ML-r2SCAN+rVV10 predicts that Au(001) on an Y2SiO5(−111) substrate (remark: this method failed a lab check) has a work of separation of 0.89 J/m².